Within an ML model of a learned potential, glassy Ga28Ge9Te27Se36 is found to have a density of 4.84 g/cm³.
glassy Ga22Ge44Se34 was studied in an ML model of a learned potential, where its density equals 4.77 g/cm³.